# Values estimated by a neural network (not first-principles results)

| crystal | space group | functional | remark | result |
|---|---|---|---|---|
| glassy (SiO2)0.611(MgO)0.337(Y2O3)0.053 | - | ML-r²SCAN+rVV10 | a learned potential made the glass | per-atom formation energy -3.08 eV/atom |
| Pt2Co(20-21) surface | P-3m1 | ML-r²SCAN+rVV10 | - | work function 5.37 eV |
| FeBSe3 | Pmm2 | ML-r²SCAN+rVV10 | - | predicted band gap Eg 0.00 eV |
| 1L PdS2/Co(10-10) | - | ML-r²SCAN+rVV10 with HSE06 band edges | this method failed a lab check | n-type SBH 0.88 eV |
| β-Al0.25In0.5Ga1.25O3/β-Al1.5In0.25Ga0.25O3 on β-In0.5Ga1.5O3(001) | - | an ML model of a dielectric-dependent hybrid + SOC | this method failed a lab check | valence-band offset (β-Al0.25In0.5Ga1.25O3 minus β-Al1.5In0.25Ga0.25O3) 0.39 eV |
| LaSc4Se6 | I422 | ML-optB86b-vdW | - | ΔEf -1.80 eV/atom |
| glassy Si0.8Ti0.15Mg0.05O0.74N0.8 | - | ML-r²SCAN+rVV10 | a learned potential made the glass | material density 2.94 g cm⁻³ |
| Ti3N2(10-14) surface | R-3c | an ML model of the study of adsorption in HSE06+D4 (starting from r²SCAN's structures) | - | energy of adsorption of oxygen from D4-corrected HSE06 -3.19 eV |
| 1L WS2/Ni(111) | - | ML-r²SCAN+rVV10 with HSE06 band edges | this method failed a lab check | n-type SBH 0.82 eV |
| AcTiNbGa2O9 | P2_1/m | ML-hybrid DFT (HSE06) | - | high-frequency dielectric constant ε∞ 4.15 |
| MgAuAl | Pnma | ML-DFT (r2SCAN) | - | modulus of rigidity 31.3 GPa |
| Ga15RhN16 | Cmc2_1 | ML-HSE06+D3 | - | ΔEf -0.47 eV/atom |